Estimates from a network trained on simulations for known or invented materials (not simulated directly):

When GaO (space group Pnnm) is calculated with ML-hybrid DFT (HSE06), the predicted energy gap is 3.3 eV.

We ran ML-hybrid DFT (HSE06) on CsLa3CBr6 (space group C2/m) and found that its predicted energy gap is 1.1 eV.

When monoclinic BaSnS₂ (space group C2/c) is calculated with ML-hybrid DFT (HSE06), the predicted energy gap is 2.0 eV.

We ran ML-hybrid DFT (HSE06) on tetragonal Na₂PdI₄ (space group I4/mmm) and found that its predicted energy gap is 1.6 eV.

When cubic ZnCl₂ (space group P2₁3) is calculated with ML-PBE0, the predicted energy gap is 6.4 eV.

We ran ML-hybrid DFT (HSE06) on orthorhombic Y₁₈Sb₉Te₃Se₃S₂N (space group Imm2) and found that its predicted energy gap is 0.0 eV.

We ran ML-hybrid DFT (HSE06) on CsGa4O(OH)3F8 (space group Pm) and found that its predicted energy gap is 5.4 eV.

We ran ML-HSEsol on tetragonal BaZn₃Se₄ (space group I4̄2m) and found that its predicted energy gap is 2.0 eV.

When monoclinic Ca₈In₇Al₈RuSe₃₂ (space group C2/m) is calculated with ML-DD-RSH-CAM with spin-orbit coupling, the predicted energy gap is 1.9 eV.

We ran ML-hybrid DFT (HSE06) on triclinic SrCa₇Mn₇TiO₂₃ (space group P1) and found that its predicted energy gap is 0.0 eV.

We ran ML-hybrid DFT (HSE06) on rhombohedral Ho₂W₃O₁₂ (space group R3̄c) (remark: 4f levels left out) and found that its predicted energy gap is 6.3 eV.

When InPO3 (space group R-3) is calculated with ML-DD-r2SCANH with spin-orbit coupling, the predicted energy gap is 4.2 eV.